Surrogate-model predictions

Compound; Theory; Remark; Work of separation [J/m²]
monoclinic ScAl₃N₄(010) [wurtzite (11-20)]/rhombohedral indium fluoride (011̄2) interface; ML-estimated r2SCAN+rVV10; -; 2.66
orthorhombic Cu₃Sn(100)/rhombohedral potassium lutetium sulfide (101̄4) interface; ML-estimated r2SCAN+rVV10; this method failed a lab check: work of separation; 0.53